Estimated by a model fitted to DFT

Crystal; Method; Remark; Work of separation [J/m²]
Sr-terminated SrHfO3(101) covered by La(001); ML-r2SCAN+rVV10; this method failed a lab check: a work of adhesion's change between two substrates; 1.14
Bi2In4S9(001) (P2_1/m)/ErAuSn(110) (F-43m) stack; ML-r2SCAN+rVV10; -; 1.7
Nb4O5(100) (P4_2/nmc)/CeO2(110) (Fm-3m) stack; ML-r2SCAN+rVV10; this method failed a lab check: work of separation; 2.71
I4/m Hf5Te4(110) on P-43m Cu3VS4(100); ML-r2SCAN+rVV10; this method failed a lab check: work of separation; 1.09
tetragonal zirconia-type HfO2(001) covered by Ag(001); ML-r2SCAN+rVV10; this method failed a lab check: a work of adhesion's change between two substrates; 0.69
Sn(110) (I4_1/amd)/GaTe(20-1) (C2/m) stack; ML-r2SCAN+rVV10; this method failed a lab check: work of separation; 0.29
Fm-3m VN(100) on Fm-3m Ba2MgWO6(100); ML-r2SCAN+rVV10; this method failed a lab check: work of separation; 2.36
Nd2O3(0001) (P-3m1)/InGaO3(0001) (P6_3/mmc) stack; ML-r2SCAN+rVV10; -; 1.36